Properties predicted by machine learning:

[ML-HSE] orthorhombic Sc7PaW12O48 (scandium protactinium tungsten oxide) (#20): predicted minimum vertical gap between the valence and conduction bands = 1.45 eV
[ML-HSE] orthorhombic ThBrH3 (#62): predicted minimum vertical gap between the valence and conduction bands = 3.39 eV
[ML-r²SCAN] Sr5Ta2V3Bi5O25 (P-1): predicted minimum vertical gap between the valence and conduction bands = 3.13 eV
[ML-r²SCAN] monoclinic Ca8La3P13 (calcium lanthanum phosphide) (#14): predicted minimum vertical gap between the valence and conduction bands = 1.09 eV
[ML-r2SCAN+rVV10] GeBr2F2 (C2/c): predicted minimum vertical gap between the valence and conduction bands = 3.83 eV
[ML-r2SCAN+rVV10] triclinic SiAs4Se8 (#2): predicted minimum vertical gap between the valence and conduction bands = 1.37 eV
[ML-HSE] orthorhombic MgRhVO4 (magnesium rhodium vanadium oxide) (#74): predicted minimum vertical gap between the valence and conduction bands = 2.54 eV
[ML-HSE] rhombohedral Ca2P2Se6 (#148): predicted minimum vertical gap between the valence and conduction bands = 3.23 eV
[ML-HSE] monoclinic NiFeSiBO6 (#14): predicted minimum vertical gap between the valence and conduction bands = 3.50 eV
[ML-HSE] Gd3Th3PaO13 (Pnma): predicted minimum vertical gap between the valence and conduction bands = 4.33 eV
[ML-HSE] monoclinic La2ZrO5 (lanthanum zirconium oxide) (#12): predicted minimum vertical gap between the valence and conduction bands = 5.18 eV
[ML-r2SCAN+rVV10] monoclinic Tl5Rb6HBr3F7 (#12): predicted minimum vertical gap between the valence and conduction bands = 3.57 eV
[ML-r2SCAN+U] orthorhombic Ni4Ta2O9 (nickel tantalum oxide) (#60): predicted minimum vertical gap between the valence and conduction bands = 3.35 eV
[ML-r2SCAN+U] tetragonal Sb2MgO4 (#139): predicted minimum vertical gap between the valence and conduction bands = 2.36 eV
[ML-r²SCAN] orthorhombic La2SeO6 (#19): predicted minimum vertical gap between the valence and conduction bands = 3.79 eV
[ML-r²SCAN] MgBe2Si3N6 (R3c): predicted minimum vertical gap between the valence and conduction bands = 4.54 eV
[ML-r2SCAN+rVV10] monoclinic RbNaPu2Br8 (rubidium sodium plutonium bromide) (#10): predicted minimum vertical gap between the valence and conduction bands = 0.92 eV
[ML-r2SCAN+U] tetragonal La3CoO5 (lanthanum cobalt oxide) (#140): predicted minimum vertical gap between the valence and conduction bands = 1.95 eV
[ML-HSE] rhombohedral CdK4SbAs (#160): predicted minimum vertical gap between the valence and conduction bands = 1.30 eV
[ML-r2SCAN+rVV10] trigonal EuNaSbCl6 (#149): predicted minimum vertical gap between the valence and conduction bands = 0.77 eV
[ML-HSE] orthorhombic Sr2HfTe4 (strontium hafnium telluride) (#35): predicted minimum vertical gap between the valence and conduction bands = 0.96 eV
[ML-r2SCAN+U] orthorhombic Ba24CoV7O40 (barium cobalt vanadium oxide) (#44): predicted minimum vertical gap between the valence and conduction bands = 1.05 eV
[ML-r2SCAN+rVV10] monoclinic CdRbAsCl6 (#8): predicted minimum vertical gap between the valence and conduction bands = 3.78 eV
[ML-r2SCAN+U+rVV10] K2Pd2Nb2OS7 (P21): predicted minimum vertical gap between the valence and conduction bands = 1.61 eV